Estimates, from a fitted model

For each compound: ML-estimated band gap [electron volts]; ML-estimated fusion temperature [K]; ML-estimated enthalpy of formation [eV atom⁻¹]; ML-estimated average atomic volume [Å³]
Cu₂GeIn₂O₆ 2.1 1535 -1.5 12.49
BaSb1.96Os0.04SeO8 3.5 1305 -1.8 15.28
Cu₂GeSe₁.₇S₁.₃ 1.3 988 -0.33 20.2
La5In2S9Cl3 2.7 1478 -2.1 24.1
Ru₀.₉₈Co₀.₀₂S₁.₉₅ 1.3 1874 -0.70 14.61
tetragonal Ba₃F₄O₅Ti₂ (I4/mmm) 3.6 1486 -3.7 14.27
SbSe₃Tl₃ 1.3 624 -0.35 29.5
Ti₀.₇Ge₀.₃O₂ 3.1 1793 -2.9 10.39